orthorhombic Pu2S6U (space group Immm, orthorhombic) by ML-r2SCAN → plasma frequency 0.85 eV
YTi4Cu2IrAu2 (space group R-3m) by ML-r2SCAN → plasma frequency 2.33 eV
cubic CrIr14N7Ta4 (space group F-43m, cubic) by ML-r2SCAN → plasma energy in r2SCAN 2.69 eV
Al6Cu10Ni4AgAu3 (space group Cmme) by ML-r2SCAN → plasma frequency 5.22 eV
CaOsGa2 (space group Pnma) by ML-r2SCAN → plasma frequency 2.31 eV
orthorhombic NiPd3Si4 (space group Pca21, orthorhombic) by ML-r2SCAN → plasma frequency 4.74 eV
PdIr6Sb2 (space group Immm) by ML-r2SCAN → plasma frequency 3.68 eV
orthorhombic Ga3Nb2Rh (space group Cmmm, orthorhombic) by ML-r2SCAN → plasma frequency 4.11 eV
hexagonal Al3Pu (space group P63/mmc, hexagonal) by ML-r2SCAN, from the Fermi surface → mean plasma frequency 1.96 eV
Sr2Mg5Rh3 (space group Cmc21) by ML-r2SCAN → plasma frequency 2.86 eV
orthorhombic Ir3Si (space group Cmcm, orthorhombic) by ML-r2SCAN → plasma frequency 4.03 eV
Sc2Rh3Al (space group P4/mmm) by ML-r2SCAN → plasma frequency 3.36 eV
cubic AgSe3 (space group Im-3m, cubic) by ML-r2SCAN+rVV10 → plasma frequency 6.24 eV
trigonal C5Ga14In24 (space group P3m1, trigonal) by ML-r2SCAN → plasma frequency 3.73 eV
monoclinic CoHf3Sc2Zr16 (space group P21, monoclinic) by ML-r2SCAN → plasma energy in r2SCAN 2.07 eV
hexagonal CsSe2Yb (space group P63/mmc, hexagonal) by ML-r2SCAN+rVV10 → plasma frequency 0.83 eV